Estimates for ideal, clean interfaces

| Compound | Functional | Remark | W_sep [J m-2] |
|---|---|---|---|
| spinel ZnAl2S4(100) deposited on Ruddlesden-Popper Ba2ZrS4(001) | surrogate r2SCAN+rVV10 | - | 0.66 |
| β-W(110) deposited on hexagonal Ti5Si3(10-10) | surrogate r2SCAN+rVV10 | - | 5.49 |
| α-V3S(110) deposited on hexagonal Ru(0001) | surrogate r2SCAN+rVV10 | - | 4.16 |
| trigonal CaI2(0001) deposited on trigonal La2O2S(01-11) | surrogate r2SCAN+rVV10 | - | 0.23 |
| 1T-PdTe2(0001) deposited on tetragonal NbAs(001) | surrogate r2SCAN+rVV10 | - | 2.73 |
| La(111) on MgGa2O4(001) (spinel type) | surrogate r2SCAN+rVV10 | this method failed a lab check: a work of adhesion's change between two substrates | 1.31 |
| orthorhombic YGe3(010) deposited on tetragonal MgH2(110) | surrogate r2SCAN+rVV10 | this method failed a lab check: work of separation | 1.24 |
| tetragonal Y2BiO2(001) deposited on tetragonal Mn3Ga(001) | surrogate r2SCAN+rVV10 | - | 2.6 |
| Pbam Ru5Si3(010) on Imma Ca3GeO(121) | surrogate r2SCAN+rVV10 | this method failed a lab check: work of separation | 2.4 |
| tetragonal MoSi2(110) deposited on rhombohedral Pd20Te7(11-20) | surrogate r2SCAN+rVV10 | - | 2.86 |
| Fd-3m LuRh2(110) on Fm-3m NiSi2(110) | surrogate r2SCAN+rVV10 | - | 3.82 |
| WC-type MoP(0001) deposited on trigonal CaMg2N2(0001) | surrogate r2SCAN+rVV10 | this method failed a lab check: work of separation | 1.41 |
| fcc Au(110) deposited on tetragonal BaS3(100) | surrogate r2SCAN+rVV10 | this method failed a lab check: work of separation | 0.93 |
| hexagonal Cd(0001) deposited on tetragonal Hf2Ge(112) | surrogate r2SCAN+rVV10 | - | 2.14 |
| cubic CsBr(110) deposited on trigonal GeO2(01-11) | surrogate r2SCAN+rVV10 | - | 0.74 |
| Fm-3m ScS(100) on I41/amd Sn(110) | surrogate r2SCAN+rVV10 | - | 0.95 |
| fluorite-type NiSi2(111) deposited on cubic Co2MnSi(111) | surrogate r2SCAN+rVV10 | - | 4.99 |
| tetragonal Ta2B(001) deposited on rock-salt LiI(110) | surrogate r2SCAN+rVV10 | this method failed a lab check: work of separation | 0.76 |
| tetragonal FePt(100) deposited on α-V3S(110) | surrogate r2SCAN+rVV10 | - | 4.03 |
| hexagonal AuSn(10-11) deposited on cubic SrTl(110) | surrogate r2SCAN+rVV10 | - | 1.66 |
| Fm-3m PtSn2(111) on F-43m GaAs(111)B | surrogate r2SCAN+rVV10 | this method failed a lab check: work of separation | 1.29 |
| tetragonal Sn(110) deposited on orthorhombic SrCaGe(001) | surrogate r2SCAN+rVV10 | this method failed a lab check: work of separation | 1.48 |
| P6/mmm NbB2(11-20) on Pm-3m YZn(110) | surrogate r2SCAN+rVV10 | - | 3.33 |
| tetragonal Ti5Te4(110) deposited on palmierite-type Sr3V2O8(01-12) | surrogate r2SCAN+rVV10 | this method failed a lab check: work of separation | 0.84 |
| Cr(110) on Bi2O3(010) (bismite type) | surrogate r2SCAN+rVV10 | this method failed a lab check: a work of adhesion's change between two substrates | 1.65 |
| fcc Au(100) deposited on monoclinic CuAl(10-1) | surrogate r2SCAN+rVV10 | - | 2.88 |
| antifluorite Rh2P(110) deposited on hexagonal TiB2(0001) | surrogate r2SCAN+rVV10 | - | 5.33 |
| cubic GaSb(100) deposited on rhombohedral ZnTiO3(0001) | surrogate r2SCAN+rVV10 | - | 0.86 |
| Fm-3m MgSe(100) on Pm-3m LaAlO3(100) | surrogate r2SCAN+rVV10 | - | 0.96 |
| rhombohedral BiFeO3(11-20) deposited on cubic CdTe(110) | surrogate r2SCAN+rVV10 | - | 0.56 |
| R32 Ni3S2(10-11) on P-62m SrP(10-10) | surrogate r2SCAN+rVV10 | this method failed a lab check: work of separation | 1.46 |
| rhombohedral CaCO3(10-14) deposited on orthorhombic Sr2Ge(010) | surrogate r2SCAN+rVV10 | - | 0.89 |